Surrogate-model predictions

At the ML-predicted r2SCAN level, S_int in charge state -2 in SiC (4H) shows a hopping barrier for long-range diffusion of 1.72 eV.